Approximate values: calculated results with some random noise added.

For the pair binding energy for neutral defects (energy released on pairing) of the Al_Hf–Al_Hf complex in monoclinic hafnium oxide (P21/c, #14), approximate HSE06 yields 1.9 eV.
The short answer is that the approximate HSE06 pair binding energy for neutral defects (energy released on pairing) for the Sr_Hf–Sr_Hf complex in ferroelectric orthorhombic hafnium oxide is about 0.36 eV.
The predicted pair binding energy for neutral defects (energy released on pairing) for B on Si's site next to In on Si's site in diamond cubic Si (Fd-3m), using approximate HSE06, is 0.68 eV.
For the S_C–B_C complex in 4H-silicon carbide, approximate HSE06 gives the pair binding energy for neutral defects (energy released on pairing) as 3.0 eV.
Estimated pair binding energy for neutral defects (energy released on pairing) for the C_Si–B_Ge complex in zinc blende SiGe (an ordered alloy) (remark: B_Ge–C_Si(-1) can rearrange into a lower defect; C_Si(0) can rearrange into a lower defect) (approximate HSE06): about -0.8 eV.
For Sc on Ga's site next to a vacancy of Ga in wurtzite GaN (P63mc) (remark: Sc_Ga–v_Ga can rearrange into a lower defect), we find the approximate HSE06 pair binding energy for neutral defects (energy released on pairing) to be about 0.12 eV.
For Mg on Hf's site next to Ta on Hf's site in monoclinic HfO2 (P21/c), the pair binding energy for neutral defects (energy released on pairing) at the approximate HSE06 level of theory is 3.77 eV.
